The numbers that follow are not calculations or measurements: all are machine-learned estimates of what the specified method would give. Some random noise has been added.

For one N atom in place of a host O atom immediately neighbouring an extra Na atom between lattice sites in crystalline InGaZnO4, with Ga and Zn ordered in rows, ML-HSE06 gives the binding energy (cost of moving the two defects far apart, all species neutral) as 2.47 eV.
For reference, the ML-r2SCAN work of separation after relaxation for the TiN(001)/B-ended CuAl2-type Ta2B(001) interface after the addition of 0.09 ML of S (remark: not checked against measurements) is 0.7 J/m².
If you need the complex binding energy (sum of the two neutral formation energies minus that of the neutral pair) for the nearest-neighbour pair of a single Sc atom replacing Y and Fe occupying one Y site in bixbyite Y2O3, ML-HSE06 gives 0.79 eV.
With exchange and correlation described by ML-HSE06, the pair binding energy for the 1NN complex of the Sb-on-C substitution with Hf occupying one Si site in 3C-SiC (remark: all defects neutral) is about 0.0 eV.
